# Surrogate-model predictions for known or invented materials

We ran ML-DFT (r2SCAN) on CaAuSn (Imm2) and found that its phonon-limited resistivity at 300 K is 33.4 μΩ cm.
When hexagonal Al3B3P2Se6 (P6_3mc) is calculated with ML-DFT (r2SCAN), the predicted band gap is 1.54 eV.
We ran ML-DFT (r2SCAN) on crystalline MoTa on amorphous Al2O3 (remark: a learned potential made the glass; this method failed a lab check) and found that its effective work function is 4.15 eV.
When Hg0.0625Mg0.9375Se/In0.75Al0.25P on In0.5Ga0.5As(110) is calculated with ML-HSE06+SOC (remark: this method failed a lab check), the hole barrier from the first layer into the second is -1.11 eV.
We ran ML-DFT (r2SCAN) on Zr3MoN6 (Cmc21) (remark: without LO-TO splitting) and found that its highest zone-center phonon frequency is 865 cm-1.
We ran ML-hybrid DFT (HSE06) on tetragonal Sr2Po2EuCu3O8 (P4/mmm) and found that its predicted band gap is 0.00 eV.
We ran ML-r2SCAN+rVV10 with HSE06 band edges on the interface between Zn(0001) and ThO2(111) and found that its electron barrier is 2.39 eV.
When monoclinic CoInY7Cl13O (P2_1/c) is calculated with ML-r2SCAN+rVV10, quasi-harmonic to first order, the mean linear thermal expansion at 300 K by r2SCAN is 16.6 10⁻⁶/K.
When Mg2Ni2Cu (C2/c) is calculated with ML-DFT (r2SCAN), the shear modulus is 42.4 GPa.
When a-HfSiO4 with a Co3Sc metal gate is calculated with ML-DFT (r2SCAN) (remark: a learned potential made the glass), the unrelaxed work of separation is 2.27 J/m².
We ran ML-hybrid DFT (HSE06) on orthorhombic FrBiSe2O8 (Fmmm) and found that its predicted band gap is 4.66 eV.
We ran ML-r2SCAN+rVV10 with HSE06 band edges on the P4/nmm BaHfN2(001)/C2/m Al2O3(100) interface and found that its valence offset (film less substrate) is 3.08 eV.
When monoclinic Os3Ge2 (P2/m) is calculated with ML-DFT (r2SCAN), the formation energy is 0.18 eV/atom.
We ran ML-r2SCAN+rVV10 on Ge–Si–Sb glass (31 at.% Ge, 29 at.% Si and 40 at.% Sb) (remark: a learned potential made the glass) and found that its Young's modulus is 58 GPa.
We ran ML-DFT (r2SCAN) on PbHfO4 (I41/amd) (at 300 K) and found that its isotopically pure lattice thermal conductivity is 4.4 W/(m K).
We ran ML-HSE06+SOC on InAs0.125P0.875/GaAs0.5Sb0.5 on InP(001) (remark: this method failed a lab check) and found that its hole barrier from the first layer into the second is -0.73 eV.
We ran ML-r2SCAN with hybrid band edges on an a-P2Zr2O9/Ge stack (remark: a learned potential made the glass; this method failed a lab check) and found that its electron barrier is 3.18 eV.
When triclinic Pa2Sr2O7 (P-1) is calculated with ML-DFT (r2SCAN), the mean electron effective mass is 15.5 m_e.
We ran ML-hybrid DFT (HSE06) on the (0001) surface plane of rhombohedral IrBiBa2O6 (R-3) (from the bulk band edges) and found that its ionization energy is 3.69 eV.
We ran ML-r2SCAN with HSE06's shift on HfAlON glass (35.8 at.% Hf, 3.1 at.% Al, 30.5 at.% O and 30.5 at.% N) (remark: a learned potential made the glass; this method failed a lab check) and found that its predicted Tauc gap is 3.26 eV.
We ran ML-r2SCAN+rVV10 on F-43m TiNiSn(110) deposited on P6_3mc ZnO(11-20), coincidence cell 3 (remark: this method failed a lab check) and found that its work of separation is 2.15 J/m².
When the In0.1875Al0.1875Ga0.625As–In0.5625Al0.4375As heterointerface, (110) orientation, at the in-plane lattice constant of Si0.0625Ge0.9375 is calculated with ML-HSE06+SOC (remark: this method failed a lab check), the electron barrier from the first layer into the second is -0.13 eV.
When the In0.875Ga0.125As–In0.9375Ga0.0625As0.625P0.375 heterointerface, (001) orientation, at the in-plane lattice constant of InP is calculated with ML-HSE06+SOC (remark: this method failed a lab check), the hole barrier from the first layer into the second is 0.18 eV.
When Be3SnTe4 (Pm) is calculated with ML-r2SCAN+rVV10 (remark: without LO-TO splitting), the highest zone-center phonon frequency is 537 cm-1.